Estimated by a model fitted to DFT

According to ML-estimated r2SCAN+rVV10, the Cr(110)/X2 oxyorthosilicate-type Y₂SiO₅(−111) interface (remark: this method failed a lab check: a work of adhesion's change between two substrates) has a work of separation W_sep of 1.6 J/m^2.

According to ML-estimated r2SCAN+rVV10, Cd(0001) on Ru-ended RuSi(111) (caesium chloride structure) (remark: this method has passed no lab check, and failed one on pairs that react) has a work of separation W_sep of 2.2 J/m^2.

At the ML-estimated r2SCAN+rVV10 level, a film of 1T-PdTe₂(0001) on L10 MnPt(110) shows a work of separation W_sep of 1.9 J/m^2.

At the ML-estimated r2SCAN+rVV10 level, a film of hexagonal Li₃As(10-11) on hexagonal BN(0001) shows a work of separation W_sep of 0.4 J/m^2.

According to ML-estimated r2SCAN+rVV10, a film of trigonal TiSe₂(0001) on hexagonal TaSi₂(10-11) has a work of separation W_sep of 0.9 J/m^2.

At the ML-estimated r2SCAN+rVV10 level, the Ta(110)/thortveitite-type Y₂Si₂O₇(110) interface (remark: this method failed a lab check: a work of adhesion's change between two substrates) shows a work of separation W_sep of 1.6 J/m^2.

At the ML-estimated r2SCAN+rVV10 level, the CuPd(110)/SiO₂(101) (α-cristobalite type) interface (remark: this method failed a lab check: a work of adhesion's change between two substrates) shows a work of separation W_sep of 0.3 J/m^2.

According to ML-estimated r2SCAN+rVV10, a film of hexagonal WB₂(10-12) on tetragonal PbF₄(001) (remark: this method failed a lab check: work of separation) has a work of separation W_sep of 3.5 J/m^2.